Q: What does ML-r²SCAN+U+rVV10 give for ordered K0.5Rb0.5GaBr4 (#147)?
A: The electron effective mass is 0.4 electron masses.

Q: What does ML-r²SCAN+U give for Mn15Ti10HO50 (#15)?
A: The electron effective mass is 4 electron masses.

Task: estimate the ML-r²SCAN+rVV10 result for C13H11F3O2Mo (#2).
Answer: electron effective mass 10 electron masses

Task: estimate the ML-r²SCAN result for KH2Cl3 (#15).
Answer: electron effective mass 0.5 electron masses

Q: What does ML-r²SCAN give for Y6UO12 (R-3)?
A: The electron effective mass is 31 electron masses.

Task: estimate the ML-r²SCAN+U result for MoCrLaSrO6 (#7).
Answer: electron effective mass 5 electron masses

Task: estimate the ML-r²SCAN+rVV10 result for CsYSnI6 (P312).
Answer: electron effective mass 2.5 electron masses

Q: What does ML-r²SCAN+rVV10 give for PdSr2Se (#141)?
A: The electron effective mass is 0.4 electron masses.